Estimates for ideal, clean interfaces

According to surrogate r2SCAN+rVV10, the Pt2Si (100)/VIr3 (100) interface has an ideal work of separation of 4.82 J m-2.
At the surrogate r2SCAN+rVV10 level, Fm-3m PaN(100) on Fddd TiSi2(010) shows an ideal work of separation of 1.93 J m-2.